Estimated by a model fitted to DFT

Calculations on Fm-3m Cu(111) on I4/mcm Hf2Si(101) with ML-r2SCAN+rVV10 yield a work of separation of 3.19 J m⁻².
Calculations on LiCl(100) deposited on HgCdTe<sub>2</sub>(112) [zincblende (110)] with ML-r2SCAN+rVV10 yield a work of separation of 0.2 J m⁻².